Rough figures, taken from calculations and perturbed at random

Within approximate hybrid DFT (HSE06), a Sc–Y defect pair (Sc_Hf–Y_Hf) in m-HfO₂ (remark: the host may rearrange around Sc_Hf–Y_Hf(+1); the host may rearrange around Sc_Hf(+1)) is found to have a binding energy (positive if they attract) (Sc_Hf(+1) + Y_Hf(0) → Sc_Hf–Y_Hf(+1)) of 1.66 eV.
Within approximate hybrid DFT (HSE06), a F–Nb defect pair (F_S–Nb_Mo) in molybdenite (MoS₂) (P6₃/mmc, no. 194) is found to have a binding energy (positive if they attract) (between neutral defects) of 1.75 eV.
Au on Si's site next to Sn on Si's site in diamond cubic Si (Fd-3m) was studied in approximate hybrid DFT (HSE06), where its binding energy (positive if they attract) (Au_Si(0) + Sn_Si(0) → Au_Si–Sn_Si(0)) equals -0.33 eV.
Within approximate hybrid DFT (HSE06), a Ga–Ta defect pair (Ga_Hf–Ta_Hf) in monoclinic ZrHfO₄ (Pc, no. 7) (an ordered alloy) (remark: the host may rearrange around Ga_Hf–Ta_Hf(+2); the host may rearrange around Ga_Hf(+1)) is found to have a binding energy (positive if they attract) (Ga_Hf(+1) + Ta_Hf(+1) → Ga_Hf–Ta_Hf(+2)) of 0.17 eV.
A Hf–Y defect pair (Hf_Ge–Y_Ge) in α-quartz GeO₂ (P3₁21, no. 152) was studied in approximate hybrid DFT (HSE06) (remark: Hf_Ge–Y_Ge(0) is lower with its parts further apart; Y_Ge can rearrange into a lower defect), where its binding energy (positive if they attract) (between neutral defects) equals 0.19 eV.
A Cl–Cl defect pair (Cl_O–Cl_O) in wurtzite ZnO (P6₃mc, no. 186) was studied in approximate hybrid DFT (HSE06), where its binding energy (positive if they attract) (Cl_O(+1) + Cl_O(+1) → Cl_O–Cl_O(+2)) equals -0.36 eV.
Within approximate hybrid DFT (HSE06), a Cu–vacancy defect pair (Cu_Ga–Va_As) in cubic GaAs (remark: v_As can rearrange into a lower defect) is found to have a binding energy (positive if they attract) (Cu_Ga(-2) + v_As(+1) → Cu_Ga–v_As(-1)) of 1.47 eV.
Within approximate hybrid DFT (HSE06), Hf on Zr's site next to Y on Zr's site in monoclinic ZrO2 (P21/c) is found to have a binding energy (positive if they attract) (between neutral defects) of 0.32 eV.
Al on Si's site next to Al on Si's site in Si2N2O (Cmc21) was studied in approximate hybrid DFT (HSE06), where its binding energy (positive if they attract) (Al_Si(-1) + Al_Si(0) → Al_Si–Al_Si(-1)) equals 0.21 eV.
Within approximate hybrid DFT (HSE06), a tellurium divacancy (Va_Te–Va_Te) in zinc-blende ZnTe (remark: v_Te–v_Te can rearrange into a lower defect; v_Te can rearrange into a lower defect) is found to have a binding energy (positive if they attract) (v_Te(0) + v_Te(0) → v_Te–v_Te(0)) of 0.95 eV.
Mg on Al's site next to Mg on Al's site in θ-Al2O3 (C2/m) was studied in approximate hybrid DFT (HSE06), where its binding energy (positive if they attract) (Fermi level at the valence band's top) equals 0.04 eV.
A Hf–Sc defect pair (Hf_Al–Sc_Al) in wurtzite AlN (P6₃mc, no. 186) was studied in approximate hybrid DFT (HSE06), where its binding energy (positive if they attract) (between neutral defects) equals 0.57 eV.